Approximate values from a learned model for known or invented materials (not first-principles results)

We ran an ML model of a learned potential on amorphous As62Si38 and found that its volumetric mass density is 3.96 g/cm^3.

We ran ML-DFT-r2SCAN on a (1 1 2)-oriented surface of tetragonal B3BeCN2 (space group P4/mmm) and found that its surface energy σ is 1.46 J/m².

When the InSe(0001) (P63/mmc)/LaYO3(100) (Pnma) interface is calculated with ML-r2SCAN+rVV10 with HSE06 band edges, the hole barrier from InSe into LaYO3 is 0.73 eV.

When HoNiSb2 (space group P4/nmm) is calculated with ML-DFT-r2SCAN, the ħω_p is 4.16 eV.

When trigonal Li2SrS2 (space group P-3m1) is calculated with ML-r2SCAN+rVV10, the hole effective mass is 1.08 m₀.

When a (0 1 0)-oriented surface of monoclinic MoO3 (molybdenum trioxide) (space group P21/c) (from the bulk band edges) is calculated with ML-DFT-HSE06, the valence band maximum below the vacuum level is 9.11 eV.

When P (space group Cmce) is calculated with ML-PBEsol + spin-orbit coupling, the resistivity ρ at 300 K is 45.4 μΩ-cm.

When monolayer HfSe2/Sn(101) is calculated with ML-r2SCAN+rVV10 with HSE06 band edges (remark: this method failed a lab check), the electron injection barrier is 0.23 eV.

When the (20-21) surface of LaMg6Si4 (space group P-6m2) is calculated with an ML model of the study of adsorption in HSE06 (starting from r2SCAN's structures), the adsorption energy E_ads of H at the HSE06 level is -0.62 eV.

When orthorhombic KCaBiF6 (space group Cmcm) is calculated with ML-DFT-HSE06, the predicted band-gap energy is 6.22 eV.

We ran ML-r2SCAN+rVV10 on amorphous Ga38Se33Zn15Al14 oxide (remark: a learned potential made the glass) and found that its ΔE_form is -1.83 eV/atom.

We ran ML-r2SCAN+rVV10 on rhombohedral In3TeSe3 (space group R-3) and found that its bulk modulus is 28.8 GPa.

We ran ML-r2SCAN with HSE06 band edges on the V(Li) defect in tetragonal LiZnCdAsSe4 (space group I41/a) (remark: further charges may be stable) and found that its acceptor ionization energy (−/0) is 0.22 eV.

We ran ML-r2SCAN+rVV10 on (SiO2)0.693(Al2O3)0.307 glass (remark: a learned potential made the glass) and found that its volumetric mass density is 2.55 g/cm^3.

We ran ML-r2SCAN with HSE06 band edges on a ScAl3 contact to InGaAs2(001) (remark: this method failed a lab check) and found that its electron injection barrier is -0.26 eV.

We ran ML-DFT-r2SCAN on Rb2Rh2O3F2 (space group P-1) and found that its electron effective mass m* is 3.6 m₀.

We ran ML-HSE06 + spin-orbit coupling on the AlAs1−xSbx (x = 0.6875)–In0.0625Ga0.9375As0.125Sb0.875 heterointerface, coherently strained to (001)-oriented InP (remark: this method failed a lab check) and found that its hole barrier from AlAs0.3125Sb0.6875 into In0.0625Ga0.9375As0.125Sb0.875 is -0.64 eV.

When a (1 0 0)-oriented surface of monoclinic Cr4CuB4Pt3 (space group C2/c) is calculated with ML-DFT-r2SCAN, the work function is 4.67 eV.

We ran ML-DFT-r2SCAN on Ge6Te52Se42 glass (at.%) (remark: a learned potential made the glass) and found that its dielectric constant κ (static) is 23.3.

We ran ML-r2SCAN+rVV10 on InPOF6 (space group R3) and found that its ΔE_f is -2.71 eV/atom.

We ran ML-r2SCAN+rVV10 on Pb6SeS3O2 (space group P-3m1) (at 300 K) and found that its κ_L (isotopically pure) is 1.07 W/m-K.

When the V(Sn) defect in tetragonal Be2SnSiP4 (space group I-4) is calculated with ML-DFT-HSE06 (remark: further charges may be stable), the (0/+) thermodynamic transition level above the valence band edge is 0.82 eV.

When Sn migration by the vacancy mechanism in Sn8PdPt2Rh2Au (space group Pmmm) (path: the easiest) is calculated with ML-r2SCAN on a learned potential's paths, the migration barrier is 0.91 eV.

When Li3Be2ZnAs3 (space group P3m1) is calculated with ML-HSEsol (remark: without LO-TO splitting), the highest Γ-point phonon frequency is 545 cm^-1.

We ran ML-r2SCAN with HSE06 band edges on the N(Se) defect in monoclinic YCuSe2 (space group C2/m) (in the growth environment that most promotes this defect) (remark: further charges may be stable) and found that its defect formation enthalpy with the Fermi energy at midgap is 2.01 eV.

When bilayer Ta2AgS4 is calculated with ML-r2SCAN+rVV10 (remark: this method failed a lab check), the ideal work of separation is 0.404 J/m².

We ran ML-HSE06 + spin-orbit coupling on Hg0.5625Mg0.4375S0.5625Te0.4375/Zn0.5625Cd0.4375Se on InP(110) (remark: this method failed a lab check) and found that its electron barrier from Hg0.5625Mg0.4375S0.5625Te0.4375 into Zn0.5625Cd0.4375Se is 0.24 eV.

When the neutral V(Se) defect in orthorhombic La2ZnSe4 (space group Imma) (Se-rich limit) is calculated with ML-r2SCAN+rVV10, the formation enthalpy is 3.19 eV.

When a (2 0 1)-oriented surface of monoclinic As2S3 (arsenic trisulfide) (space group C2/m) (from the bulk band edges) is calculated with ML-DFT-HSE06, the valence band maximum below the vacuum level is 5.89 eV.

We ran ML-DFT-r2SCAN on the (001) surface of ZrTi2W (space group C2) and found that its surface energy σ is 1.93 J/m².

We ran ML-r2SCAN+U on orthorhombic Cd3CoO4 (space group Pmn21) and found that its modulus of elasticity in shear is 19.5 GPa.

We ran an ML model of a dielectric-dependent hybrid + spin-orbit coupling on the β-Al1.5In0.25Ga0.25O3–β-Al0.5In0.25Ga1.25O3 heterointerface, coherently strained to (−201)-oriented β-Al1.5Ga0.5O3 (remark: this method failed a lab check) and found that its electron barrier from β-Al1.5In0.25Ga0.25O3 into β-Al0.5In0.25Ga1.25O3 is -0.75 eV.